At the ML-DFT-r2SCAN level, a neutral vacancy on the copper sublattice (V(Cu)) in Mg15Cu (space group P6_3/mmc, hexagonal) (Cu-rich) shows a formation energy E_f of 0.54 eV.

According to ML-r2SCAN+rVV10 with HSE06 band edges, Pd2B (101) on top of BiF3 (100) (remark: this method failed a lab check) has an electron barrier height of 2.08 eV.